Every entry in this file is a machine-learned estimate of what the listed functional would return, not a calculated or measured result. Some random noise has been added.

The table lists the ML-estimated hybrid DFT (HSE06) Eb (> 0 is attractive) for neutral defects for a vacancy–Y defect pair (V_C–Y_C) in cubic diamond (C) as about 8.8 eV.
The value we adopt for the ML-estimated DFT (r2SCAN) best-site segregation energy (interface minus semiconductor interior) of an extra Ru atom between lattice sites at the buried interface of VSi₂-covered Ge (110) (remark: an idealized interface) is -3.2 eV.
The ML-estimated hybrid DFT (HSE06) number for the pair binding energy (positive if bound) for neutral defects of Bi on O's site next to interstitial vanadium in wurtzite ZnO (P63mc) is 1.90 eV.
For the relaxed work of separation (cost per unit area of detaching the film, with the impurity on the more favourable face) of Sn (100) on Pd₂Si (11-21) with 12.2 atoms/nm² of C trapped beneath the film (remark: this method has passed no lab check, and failed one on pairs that react), ML-estimated r²SCAN+rVV10 yields about 1.1 J/m2.
Note on Cr_{i}-Nb_{i} in InGaZnO4 (P2/m, No. 10, an ordered alloy): binding energy of the complex (neutral pair from neutral constituents, energy released on pairing) with ML-estimated hybrid DFT (HSE06) is 0.9 eV.
In the ML-estimated DFT (r2SCAN) description of Mg on the Ge sublattice at the buried interface of Mo₃Si-covered Ge (100) (remark: an idealized interface), the bulk-to-interface transfer energy (dopant energy at the best interface site minus that in the semiconductor) is -1.8 eV.
Applied to Zn on the Si sublattice at the interface between a-Ga₂O₃ and Si (100) (remark: an idealized interface; a learned potential made the glass), ML-estimated DFT (r2SCAN) gives the segregation energy (final minus initial energy as the dopant leaves the semiconductor interior for the best interface site) as -0.05 eV.
Note on Sn (100)/MoB (110) with 12.5 S atoms per square nanometre between film and substrate (remark: this method has passed no lab check, and failed one on pairs that react): relaxed work of adhesion with ML-estimated r²SCAN+rVV10 is 1.48 J/m2.
The E_bind (neutral defects, positive = bound) that ML-estimated hybrid DFT (HSE06) assigns to the boron–cobalt complex (B_i–Co_Ge) in α-germanium is 2.5 eV.
The table lists the ML-estimated DFT (r2SCAN) segregation energy per atom (most stable interface position minus a position inside the semiconductor) for one N atom in an interstitial position at an interface site in the TaV₂/Si (110) stack (remark: an idealized interface) as about -1.8 eV.
Note that the ML-estimated DFT (r2SCAN) interface segregation energy for the Pd/Si (100) heterointerface hosting the Ru_i defect (remark: an idealized interface) is about -1.8 eV.
We consider In (101) on Nb-ended NbB₂ (0001) with 4.0e14 atoms/cm² of F where the two meet (remark: not checked against measurements), for which the ML-estimated DFT (r2SCAN) interfacial work of separation is about 1.7 J/m2.
In this work, the E_b (energy cost of separating the pair) for neutral pair from neutral constituents for the Au_Si-Cuᵢ complex in silicon at the ML-estimated hybrid DFT (HSE06) level is about 1.2 eV.
The binding energy (positive if they attract) (between neutral defects) for the Ga_Ge-Fe_Ge complex in diamond-cubic Ge, according to ML-estimated hybrid DFT (HSE06), is about -0.32 eV.
If you need the segregation energy (dopant energy at the best interface site minus that inside the semiconductor) for the Os/Si (100) interface with Sb occupying one Si site (remark: an idealized interface), ML-estimated DFT (r2SCAN) gives -1.4 eV.
For the Vac_Si-Pd_Si complex in zincblende SiGe (F-43m, ordered alloy structure), ML-estimated hybrid DFT (HSE06) gives the pair binding energy for neutral defects (positive = bound) as 2.47 eV.
